Estimates for ideal, clean interfaces

Crystal	Method	Remark	Work of separation [J/m²]
NbSe<sub>2</sub>(0001) deposited on Ti<sub>4</sub>O<sub>5</sub>(101)	ML-r2SCAN+rVV10	-	2.32
P4/nmm TaMoN(001) on Pnma TcP3(100)	ML-r2SCAN+rVV10	this method failed a lab check: work of separation	1.74
BeF<sub>2</sub>(01-11) deposited on InGaP<sub>2</sub>(100) [zincblende (110)]	ML-r2SCAN+rVV10	-	0.51
RuAl(110) deposited on TaN-terminated TaN(0001) (ε-TaN structure)	ML-r2SCAN+rVV10	this method has passed no lab check, and failed one on pairs that react	2.77
Pt<sub>3</sub>Ge(101) deposited on LaCu<sub>2</sub>(0001)	ML-r2SCAN+rVV10	-	3.34
NbSe<sub>2</sub>(0001) deposited on Ga(111)	ML-r2SCAN+rVV10	-	1.06
Pm-3m TiTc(111) on Cmcm DyCl3(010)	ML-r2SCAN+rVV10	this method failed a lab check: work of separation	1.17
Ce(001) deposited on V-terminated V<sub>3</sub>Si(001) (A15 structure)	ML-r2SCAN+rVV10	this method has passed no lab check, and failed one on pairs that react	3.09